Machine-learning estimates, not calculations

formula  system  functional  remark  result
diamond-cubic Ge  substitutional Sb atom adjacent to a substitutional I atom  surrogate HSE06 hybrid DFT  shallow levels aren't counted  (+1/0) CTL above the VBM 0.57 eV
wurtzite ZnO  interstitial Cr atom adjacent to an interstitial Be atom  ML-HSE06 hybrid DFT  shallow levels aren't counted  (+3/+2) CTL above the VBM 1.2 eV